These calculated values have been blurred a little, so none is exact

approximate HSE06 predicts that a C_O-Zr_Si pair in alpha-quartz silicon(IV) oxide (P3_221, No. 154) (remark: C_O–Zr_Si(-1) has rearranged away from the named sites; C_O–Zr_Si(-2) has rearranged away from the named sites) has an Ec − ε(-/2-) of 3.26 eV.
approximate HSE06 gives La on Hf's site next to Ta on Hf's site in HfO2 (Pca21) (remark: some electrons of La_Hf–Ta_Hf(-4) may be the host's own; La_Hf–Ta_Hf(-4) may not be converged; some electrons of La_Hf–Ta_Hf(-5) may be the host's own; La_Hf–Ta_Hf(-5) may not be converged) an Ec − ε(4-/5-) of -0.07 eV.
approximate HSE06 gives a C_N-O_N pair in aluminium nitride (AlN) an Ec − ε(2+/+) of 5.75 eV.